ML estimates for materials that may not exist (not first-principles results)

ML-r²SCAN+rVV10 with HSE06 band edges gives ZnAl₂O₄(110) [Fd-3m]/Ba₂HfS₄(001) [I4/mmm] a ΔE_v (ZnAl₂O₄ relative to Ba₂HfS₄) of -1.84 eV. ML-r²SCAN+rVV10 with HSE06 band edges gives PrOCl(001) [P4/nmm]/SrNiF₆(11-20) [R-3m] (remark: 4f levels left out) a ΔE_v (PrOCl relative to SrNiF₆) of 2.65 eV. ML-r²SCAN+rVV10 with HSE06 band edges gives Fm-3m PbSe(100) on I41/a AgTcO4(001) a ΔE_v (PbSe relative to AgTcO₄) of 2.42 eV. ML-r²SCAN+rVV10 with HSE06 band edges gives P21/c La2SiO5(010) on Pm-3m CsPbCl3(100) a ΔE_v (La₂SiO₅ relative to CsPbCl₃) of -2.08 eV. ML-r²SCAN+rVV10 with HSE06 band edges predicts that R-3m Cs2O(0001) on Fd-3m MgAl2O4(100) has a ΔE_v (Cs₂O relative to MgAl₂O₄) of 5.28 eV. ML-r²SCAN+rVV10 with HSE06 band edges predicts that P63/mmc InSe(0001) on F-43m CdS(110) has a ΔE_v (InSe relative to CdS) of 0.79 eV. ML-r²SCAN+rVV10 with HSE06 band edges predicts that BN(0001) [P6₃/mmc]/Sm₂O₂S(01-11) [P-3m1] (remark: 4f levels left out) has a ΔE_v (BN relative to Sm₂O₂S) of -0.78 eV. ML-r²SCAN+rVV10 with HSE06 band edges gives CaSe(100) [Fm-3m]/SiO₂(10-10) [P3₂21] a ΔE_v (CaSe relative to SiO₂) of 3.07 eV. ML-r²SCAN+rVV10 with HSE06 band edges predicts that PbTe(100) [Fm-3m]/BaMg₂As₂(0001) [P-3m1] has a ΔE_v (PbTe relative to BaMg₂As₂) of 0.01 eV. ML-r²SCAN+rVV10 with HSE06 band edges gives KYS₂(0001) [R-3m]/Ca₂PI(10-14) [R-3m] a ΔE_v (KYS₂ relative to Ca₂PI) of 0.27 eV. ML-r²SCAN+rVV10 with HSE06 band edges gives R-3m NaHF2(01-12) on R-3c Ga2O3(10-11) a ΔE_v (NaHF₂ relative to Ga₂O₃) of -2.33 eV. ML-r²SCAN+rVV10 with HSE06 band edges predicts that R-3c Ga2O3(0001) on Fm-3m BaF2(111) has a ΔE_v (Ga₂O₃ relative to BaF₂) of 2.17 eV. ML-r²SCAN+rVV10 with HSE06 band edges predicts that MgNb₂O₆(100) [Pbcn]/RbIO₃(11-20) [R3m] has a ΔE_v (MgNb₂O₆ relative to RbIO₃) of -0.27 eV. ML-r²SCAN+rVV10 with HSE06 band edges predicts that BeO(10-10) [P6₃mc]/InP(110) [F-43m] has a ΔE_v (BeO relative to InP) of -3.17 eV. ML-r²SCAN+rVV10 with HSE06 band edges gives HfZrO₄(001) [P-1] [baddeleyite (001)]/Si(100) [Fd-3m] a ΔE_v (HfZrO₄ relative to Si) of -3.89 eV. ML-r²SCAN+rVV10 with HSE06 band edges gives R-3c AlF3(10-14) on I4/mmm Ca4Bi2O(001) a ΔE_v (AlF₃ relative to Ca₄Bi₂O) of -7.25 eV. ML-r²SCAN+rVV10 with HSE06 band edges predicts that In₆S₇(100) [P2₁/m]/YF₃(010) [Pnma] has a ΔE_v (In₆S₇ relative to YF₃) of 5.64 eV. ML-r²SCAN+rVV10 with HSE06 band edges gives RuSb₂(010) [Pnnm]/TeO₂(100) [P4₁2₁2] a ΔE_v (RuSb₂ relative to TeO₂) of 1.74 eV. ML-r²SCAN+rVV10 with HSE06 band edges gives ZnGa₂O₄(100) [Fd-3m]/Al₂O₃(01-12) [R-3c] a ΔE_v (ZnGa₂O₄ relative to Al₂O₃) of -0.42 eV. ML-r²SCAN+rVV10 with HSE06 band edges predicts that ZnSnSb₂(110) [I-42d]/MgF₂(110) [P4₂/mnm] has a ΔE_v (ZnSnSb₂ relative to MgF₂) of 6.61 eV. ML-r²SCAN+rVV10 with HSE06 band edges predicts that AgGaTe₂(101) [I-42d]/NbRuSb(110) [F-43m] has a ΔE_v (AgGaTe₂ relative to NbRuSb) of -0.20 eV. ML-r²SCAN+rVV10 with HSE06 band edges gives Cu₂HgSiTe₄(001) [I-42m]/MgO(100) [Fm-3m] a ΔE_v (Cu₂HgSiTe₄ relative to MgO) of 2.34 eV. ML-r²SCAN+rVV10 with HSE06 band edges gives GaP(110) [F-43m]/GeO₂(110) [P4₂/mnm] a ΔE_v (GaP relative to GeO₂) of 2.44 eV. ML-r²SCAN+rVV10 with HSE06 band edges predicts that SrHfO₃(010) [Pnma]/Al₂O₃(0001) [R-3c] has a ΔE_v (SrHfO₃ relative to Al₂O₃) of 0.74 eV.